Surrogate-model predictions:

| Crystal | Space group | Case | Theory | Remark | Result |
|---|---|---|---|---|---|
| BaN2 | P42/nmc | - | ML-r2SCAN, quasi-harmonic to first order | - | r²SCAN orientation-averaged coefficient of linear thermal expansion at 300 K 18.4 ppm/K |
| amorphous Al$_2$O$_3$–Ta$_2$O$_5$–TiO$_2$ (67.9 mol% Al$_2$O$_3$, 20.8 mol% Ta$_2$O$_5$, 11.3 mol% TiO$_2$) | - | - | ML-r2SCAN+rVV10 | a learned potential made the glass | per-atom formation energy -3.18 eV/atom |
| Al3CaGe | No. 107 | (110) slab | ML-DFT-r2SCAN | - | E_ads of CH3 (r2SCAN) 0.29 eV |
| Ni3Se2(01-12)/Cu2GeSe3(010) interface | - | - | ML-r2SCAN+rVV10 | this method failed a lab check | W_sep 0.88 J/m2 |
| Ge6Ru4Y | No. 121 | - | ML-DFT-r2SCAN | - | E_form -0.44 eV/atom |
| NaRhAl3 | Cmcm | - | ML-r2SCAN+rVV10, quasi-harmonic to first order | - | r²SCAN orientation-averaged coefficient of linear thermal expansion at 300 K 14.3 ppm/K |
| glassy Si0.33Al0.31Ti0.3Mg0.06O1.78 | - | - | an ML model of a learned potential | - | mass density (ρ) 2.93 g/cm^3 |
| CrIr2Mo3 | No. 65 | - | ML-DFT-r2SCAN | - | Drude plasma energy ħΩ_p 5.22 eV |